Wherever a method is named below, the value is a machine-learned estimate of what it would give, not a calculation or measurement. Some random noise has been added.

For the first-neighbour pair formed by interstitial Pt and one Na atom in an interstitial position in silicon, ML-estimated HSE06 gives the neutral-pair binding energy as 1.1 eV.
Result for interstitial Li and one W atom in an interstitial position side by side in Ge (Fd-3m), ML-estimated HSE06 level, neutral complex binding energy: 0.9 eV.
In ML-estimated HSE06, the binding energy (drop in energy from two distant neutral defects to one neutral pair) associated with N at a site normally held by Ge as a nearest neighbour of one Au atom in an interstitial position in Ge is 1.7 eV.
Note that the ML-estimated HSE06 capture energy (drop in energy on adding one neutral interstitial to the neutral cluster) for Zr at an interstitial site held at the vacancy-centred Se2V cluster in germanium is about 2.7 eV.
The binding energy (drop in energy from two distant neutral defects to one neutral pair) for Se on the Ge sublattice directly beside Al occupying one Si site in SiGe, according to ML-estimated HSE06, is about 2.0 eV.
Estimated neutral complex binding energy for a pair of adjacent defects in SiGe (F-43m) comprising Cr substituting for Si and interstitial Fe (ML-estimated HSE06): 2.23 eV.
Here the pair binding energy (energy of the isolated neutral defects minus that of the neutral pair) for a defect pair in germanium with Co at an interstitial site next to the B-on-Ge substitution is given by ML-estimated HSE06 as 1.2 eV.
For the nearest-neighbour pair of Zr substituting for Ge and the C interstitial in SiGe, ordered as zinc blende (the real alloy is random), the pair binding energy (energy of the isolated neutral defects minus that of the neutral pair) expected from ML-estimated HSE06 is about 2.2 eV.
